# Estimates from a network trained on simulations for materials that may not exist

We ran ML-hybrid DFT (HSE06) on amorphous S93La7 oxynitride with 19% N (remark: a learned potential made the glass) and found that its predicted gap with tail states is 4.36 eV.

When amorphous As55Ge5Se40 is calculated with ML-r²SCAN+D3 (remark: a learned potential made the glass), the predicted gap without tail states is 1.54 eV.

When amorphous 76SiO2-18MgO-6TiO2 (mol%) is calculated with ML-DFT (r2SCAN) (remark: a learned potential made the glass), the predicted gap with tail states is 3.27 eV.

We ran ML-hybrid DFT (HSE06) on amorphous Si0.87Y0.13O1.029N0.604 (remark: a learned potential made the glass) and found that its predicted gap with tail states is 4.50 eV.

We ran ML-DFT (r2SCAN) on amorphous Si80Ti13Sr7 oxynitride with 6% N (remark: a learned potential made the glass) and found that its predicted gap with tail states is 2.75 eV.

When amorphous Se73Mg27 oxide is calculated with ML-hybrid DFT (HSE06) (remark: a learned potential made the glass), the predicted gap with tail states is 4.41 eV.

When amorphous Si0.92Mg0.08O1.444N0.317 is calculated with ML-hybrid DFT (HSE06) (remark: a learned potential made the glass), the predicted gap with tail states is 4.91 eV.

We ran ML-DFT (r2SCAN) on amorphous Mg58Te34Ti8 oxide (remark: a learned potential made the glass) and found that its predicted gap with tail states is 2.90 eV.

When amorphous Ge13S87 is calculated with ML-r²SCAN+D3 (remark: a learned potential made the glass), the predicted gap without tail states is 2.48 eV.

When amorphous 89GeO2-11SrO (mol%) is calculated with ML-hybrid DFT (HSE06) (remark: a learned potential made the glass), the predicted gap with tail states is 4.52 eV.

We ran ML-r²SCAN+D3 on amorphous Ge31As32Se27Te10 (remark: a learned potential made the glass) and found that its predicted gap without tail states is 1.25 eV.

When amorphous Sb15Se74S11 is calculated with ML-hybrid DFT (HSE06) (remark: a learned potential made the glass), the predicted gap without tail states is 1.74 eV.

We ran ML-DFT (r2SCAN) on amorphous Si73Ta20Sc7 oxide (remark: a learned potential made the glass) and found that its predicted gap with tail states is 4.08 eV.

When amorphous Si0.59La0.34Al0.07O0.897N0.598 is calculated with ML-hybrid DFT (HSE06) (remark: a learned potential made the glass), the predicted gap with tail states is 4.19 eV.

We ran ML-hybrid DFT (HSE06) on amorphous Y56Si44 oxynitride with 13% N (remark: a learned potential made the glass) and found that its predicted gap with tail states is 4.74 eV.

When amorphous S38As13Se49 is calculated with ML-hybrid DFT (HSE06) (remark: a learned potential made the glass), the predicted gap without tail states is 2.47 eV.

We ran ML-r²SCAN+D3 on amorphous Sb25Ge6Se51S18 (remark: a learned potential made the glass) and found that its predicted gap without tail states is 1.40 eV.

When amorphous Ge0.78Mg0.22O1.004N0.517 is calculated with ML-DFT (r2SCAN) (remark: a learned potential made the glass), the predicted gap with tail states is 2.66 eV.

When amorphous Si67Al24Y9 oxide is calculated with ML-hybrid DFT (HSE06) (remark: a learned potential made the glass), the predicted gap with tail states is 5.89 eV.

When amorphous Ge30S64Te6 is calculated with ML-hybrid DFT (HSE06) (remark: a learned potential made the glass), the predicted gap without tail states is 2.80 eV.

We ran ML-hybrid DFT (HSE06) on amorphous As38Ge11S27Se24 (remark: a learned potential made the glass) and found that its predicted gap without tail states is 2.35 eV.

We ran ML-hybrid DFT (HSE06) on amorphous Si0.7Ti0.17Y0.13O1.2N0.49 (remark: a learned potential made the glass) and found that its predicted gap with tail states is 3.32 eV.

When amorphous Ga10Sb10Te59Se21 is calculated with ML-hybrid DFT (HSE06) (remark: a learned potential made the glass), the predicted gap without tail states is 1.28 eV.

When amorphous Pb45Se55 is calculated with ML-r²SCAN+D3 (remark: a learned potential made the glass), the predicted gap without tail states is 1.48 eV.

When amorphous As77Al23 oxide is calculated with ML-hybrid DFT (HSE06) (remark: a learned potential made the glass), the predicted gap with tail states is 4.60 eV.

We ran ML-hybrid DFT (HSE06) on amorphous 57SiO2-39.4SrO-3.6Al2O3 (mol%) (remark: a learned potential made the glass) and found that its predicted gap with tail states is 5.38 eV.

When amorphous Ta0.45Si0.31Al0.24O1.305N0.533 is calculated with ML-DFT (r2SCAN) (remark: a learned potential made the glass), the predicted gap with tail states is 2.61 eV.

We ran ML-DFT (r2SCAN) on amorphous 63Ta2O5-33Al2O3-4Sc2O3 (mol%) (remark: a learned potential made the glass) and found that its predicted gap with tail states is 3.71 eV.

When amorphous 88.9SiO2-7.8Al2O3-3.3Y2O3 (mol%) is calculated with ML-hybrid DFT (HSE06) (remark: a learned potential made the glass), the predicted gap with tail states is 6.05 eV.

We ran ML-DFT (r2SCAN) on amorphous Ta74S19Ti7 oxide (remark: a learned potential made the glass) and found that its predicted gap with tail states is 3.35 eV.

When amorphous As33Cu5Si6Te45Se11 is calculated with ML-r²SCAN+D3 (remark: a learned potential made the glass), the predicted gap without tail states is 1.12 eV.

We ran ML-hybrid DFT (HSE06) on amorphous 37Al2O3-49.3SiO2-13.7SrO (mol%) (remark: a learned potential made the glass) and found that its predicted gap with tail states is 5.46 eV.